According to ML-DFT (r2SCAN), HfZrAl6N8 (Cmmm) (remark: without LO-TO splitting) has a highest phonon wavenumber at q = 0 (without LO–TO splitting) of 785 cm^-1.
According to ML-hybrid DFT (HSE06), CdTi3O7 (Cc) (remark: without LO-TO splitting) has a highest phonon wavenumber at q = 0 (without LO–TO splitting) of 866 cm^-1.
According to ML-HSEsol, GaInSb2 (P-4m2) (remark: without LO-TO splitting) has a highest phonon wavenumber at q = 0 (without LO–TO splitting) of 212 cm^-1.
According to ML-r2SCAN+rVV10, Li2MgSn2Se4 (R-3m) (remark: without LO-TO splitting) has a highest phonon wavenumber at q = 0 (without LO–TO splitting) of 333 cm^-1.
According to ML-r2SCANh, Sr5P4PbO16 (Cc) (remark: without LO-TO splitting) has a highest phonon wavenumber at q = 0 (without LO–TO splitting) of 1140 cm^-1.
At the ML-r2SCANh level, BiTaO4 (Pnna) (remark: without LO-TO splitting) shows a highest phonon wavenumber at q = 0 (without LO–TO splitting) of 898 cm^-1.
At the ML-r2SCAN+U level, YGa2SnO8 (Cm) (remark: without LO-TO splitting) shows a highest phonon wavenumber at q = 0 (without LO–TO splitting) of 938 cm^-1.
At the ML-DFT (r2SCAN) level, CaYScTiO6 (Pc) (remark: without LO-TO splitting) shows a highest phonon wavenumber at q = 0 (without LO–TO splitting) of 743 cm^-1.